Estimated by a model fitted to DFT

ML-estimated r2SCAN+rVV10 gives tungsten diphosphide (010) (Cmc21) on top of Nb2B3(010) (Cmcm) a work of separation of 3.43 J/m².
ML-estimated r2SCAN+rVV10 predicts that ruthenium(0001) deposited on Sn-terminated titanium tin carbide (0001) (remark: this method has passed no lab check, and failed one on pairs that react) has a work of separation of 3.88 J/m².
ML-estimated r2SCAN+rVV10 predicts that Pm-3m Ni3Si(111) on Im-3m Ta(100) has a work of separation of 4.58 J/m².
ML-estimated r2SCAN+rVV10 predicts that Cmcm CaSO4(010) on P42/nmc HfO2(001) has a work of separation of 0.7 J/m².
ML-estimated r2SCAN+rVV10 predicts that NdCd(100) (Pm-3m) on top of mercury polonide (100) (Fm-3m) has a work of separation of 2.43 J/m².
ML-estimated r2SCAN+rVV10 predicts that Y3Ge5(011) (Fdd2) on top of yttrium disilicide (001) (I41/amd) has a work of separation of 1.97 J/m².
ML-estimated r2SCAN+rVV10 predicts that calcium orthogermanate (010) (Pnma) on top of copper aluminum disulfide (101) (I-42d) has a work of separation of 1.71 J/m².
ML-estimated r2SCAN+rVV10 gives Ti6Ge5(010) (Ibam) on top of silver(100) (Fm-3m) a work of separation of 2.03 J/m².
ML-estimated r2SCAN+rVV10 predicts that platinum silicide (100) (Pnma) on top of copper(111) (Fm-3m) has a work of separation of 3.07 J/m².
ML-estimated r2SCAN+rVV10 gives CoPt(001) (P4/mmm) on top of ruthenium dioxide (100) (P42/mnm) a work of separation of 3.11 J/m².
ML-estimated r2SCAN+rVV10 gives vanadium(100) (Im-3m) on top of diiridium phosphide (110) (Fm-3m) a work of separation of 5.01 J/m².
ML-estimated r2SCAN+rVV10 predicts that P-3m1 Ag2BaS2(0001) on Fdd2 Au2O3(110) has a work of separation of 1.31 J/m².